Estimates for ideal, clean interfaces

nickel ditelluride (0001)/lanthanum niobate (110) stack by estimated r²SCAN+rVV10 (remark: this method failed a lab check: work of separation) → work of separation 0.43 J/m²
C2/m Nb2Se(100) on Pnma Ca2Sn(100) by estimated r²SCAN+rVV10 (remark: this method failed a lab check: work of separation) → work of separation 1.26 J/m²
cubic lanthanum aluminate (110)/bismuth selenide (0001) stack by estimated r²SCAN+rVV10 → work of separation 0.32 J/m²
hafnium carbide (001)/gold(001) interface by estimated r²SCAN+rVV10 (remark: this method has passed no lab check, and failed one on pairs that react) → work of separation 1.99 J/m²
tantalum hemicarbide (10-10)/magnesium antimonide (01-11) stack by estimated r²SCAN+rVV10 (remark: this method failed a lab check: work of separation) → work of separation 2.43 J/m²
terbium arsenide (100)/HgIn(01-12) stack by estimated r²SCAN+rVV10 → work of separation 0.97 J/m²
cubic tantalum nitride (100)/TiRu(100) stack by estimated r²SCAN+rVV10 → work of separation 4.95 J/m²
I4/mcm Hf2Si(211) on Cmcm NiB(010) by estimated r²SCAN+rVV10 → work of separation 3.76 J/m²
niobium pentoxide (100)/iridium(001) interface by estimated r²SCAN+rVV10 (remark: this method failed a lab check: a work of adhesion's change between two substrates) → work of separation 1.54 J/m²
aluminum diboride (0001)/lead(110) stack by estimated r²SCAN+rVV10 → work of separation 1.06 J/m²
titanium disilicide (010) (Cmcm)/TaNi2(112) stack by estimated r²SCAN+rVV10 → work of separation 4.76 J/m²
Cu3Sn(001)/mercuric fluoride (111) stack by estimated r²SCAN+rVV10 (remark: this method failed a lab check: work of separation) → work of separation 1.32 J/m²
Ti8C5(0001)/silver(100) stack by estimated r²SCAN+rVV10 → work of separation 3.29 J/m²
B13C2(0001)/ZrIr3(111) stack by estimated r²SCAN+rVV10 → work of separation 5.86 J/m²
TaNi3(100)/cubic cadmium selenide (111)A stack by estimated r²SCAN+rVV10 (remark: this method failed a lab check: work of separation) → work of separation 1.57 J/m²
NdHg(110)/tungsten carbide (10-10) stack by estimated r²SCAN+rVV10 → work of separation 2.82 J/m²
InGaP2(100) [zincblende (110)]/silver zinc tin sulfide (001) stack by estimated r²SCAN+rVV10 → work of separation 0.59 J/m²
HfMo2(100)/osmium(10-10) stack by estimated r²SCAN+rVV10 → work of separation 5.68 J/m²
calcium stannate (001)/indium(101) interface by estimated r²SCAN+rVV10 (remark: this method failed a lab check: a work of adhesion's change between two substrates) → work of separation 0.99 J/m²
BaAg5(0001)/hafnium ditelluride (0001) stack by estimated r²SCAN+rVV10 → work of separation 0.87 J/m²
Pm(0001)/calcium carbonate (0001) stack by estimated r²SCAN+rVV10 (remark: this method failed a lab check: work of separation) → work of separation 1.06 J/m²
polar orthorhombic zirconia(100)/tin monoxide (001) stack by estimated r²SCAN+rVV10 → work of separation 0.34 J/m²
C-terminated ditungsten carbide (110)/cobalt aluminide (110) interface by estimated r²SCAN+rVV10 (remark: this method has passed no lab check, and failed one on pairs that react) → work of separation 3.23 J/m²
PaAs2(001)/tantalum dioxide (100) stack by estimated r²SCAN+rVV10 → work of separation 1.65 J/m²
Im-3m Li(110) on P63/mmc Co(10-11) by estimated r²SCAN+rVV10 → work of separation 2.36 J/m²
AgScSe2(10-14)/thallium indium disulfide (10-10) stack by estimated r²SCAN+rVV10 → work of separation 0.98 J/m²
Ti-terminated titanium diboride (0001)/silver(001) interface by estimated r²SCAN+rVV10 (remark: this method has passed no lab check, and failed one on pairs that react) → work of separation 3.33 J/m²
HfRu(110)/hexagonal molybdenum ditelluride (0001) stack by estimated r²SCAN+rVV10 (remark: this method failed a lab check: work of separation) → work of separation 1.39 J/m²
zinc silicon nitride (010)/manganese sulfide (100) stack by estimated r²SCAN+rVV10 → work of separation 1.93 J/m²
barium calcium tungstate (101)/hexagonal molybdenum ditelluride (0001) stack by estimated r²SCAN+rVV10 → work of separation 0.41 J/m²
P-6m2 ZrTe(11-20) on Cmcm BaZnOS(110) by estimated r²SCAN+rVV10 (remark: this method failed a lab check: work of separation) → work of separation 2.09 J/m²
terbium vanadate (100)/thallium(I) oxide (0001) stack by estimated r²SCAN+rVV10 → work of separation 0.44 J/m²